{"formula": "MgB4O7", "sg": "Cmcm", "case": "(100) surface, from the bulk band edges", "xc": "ML-r2SCAN", "ionization energy [eV]": 10.03}
{"formula": "(101) Ga4B39C8N24 surface", "sg": "P41212, tetragonal", "xc": "ML-r2SCAN", "electron work function [eV]": 4.45}